{"compound": "amorphous Zn₀.₈₄Si₀.₁₆O₁.₁₆", "method": "ML-r²SCAN", "remark": "a learned potential made the glass", "static dielectric constant": 11}